Estimates, from a fitted model

For each compound: ML-estimated atomic volume [Å^3]; ML-estimated Young's modulus [gigapascals]; ML-estimated enthalpy of formation [eV/atom]; ML-estimated highest Raman-active frequency [cm^-1]
VRhS4 17.4 79 -0.75 423
MnCs2N2Cl2O4 21 21.0 -1.21 1229
H9AuC7OF2 10.2 13.3 -0.29 3404
HAl(TeO4)2 10.8 174 -1.58 1562
Zr6H11I3O2 13.7 73 -1.04 1592
MgErAsO (P4/nmm) 17.7 126 -2.28 467
TaSmNaAgO5 13.7 119 -2.65 775
K3DyFe4O12 (Pn-3) 12.1 144 -1.90 676
Al4Mo2Lu 16.8 213 -0.39 402
Li7MnN0.24C3.76 10.8 96 -0.15 1025
Ge2P2H4O11 9.8 108 -1.90 2612
P2CO 19.3 22.2 -0.27 1615
RuPdSrO6 13.7 96 -1.33 682
Pb4Mg15 24 43.4 -0.13 237
AlSeCl3O2 23 21.7 -1.53 918
Ca5Cr3Cl19 25 28.6 -2.12 350
C2S3Br6 27 11.9 0.05 1253
SrBr2O6 16.4 41.7 -0.82 827
BiBaK3P4O14 15.3 64 -2.52 1113
Eu2Na2Sb2TeO10 13.9 118 -2.25 741
LuTa3O9 12.0 222 -3.28 928
SbFe4ClO8 12.9 124 -1.63 805
Tb4Sb2S9 22 77 -1.63 342
Ga4SbH7Cl 17.0 21.3 -0.17 2092
BTe 21 66 -0.04 1041
Ca2.76Er1.24Bi3 31 65 -0.99 191
LiSiVH4O3 10.0 56 -1.45 2529
K4SnSb6 37 23.6 -0.38 205
H6CrC6N2O2Cl2 12.7 20.3 -0.40 3146
Na1.85K0.15ZnBr4 30 16.8 -1.58 243
MnGaH8O4F5 9.4 46.5 -1.75 2689
PrSiRh 20 71 -1.00 345